Approximate values from a learned model for possibly hypothetical materials

We ran ML-r2SCAN meta-GGA on Na2W2O7 (sodium ditungstate) (#2) (at T = 300 K) and found that its isochoric heat capacity is 2.32 MJ/(m³ K).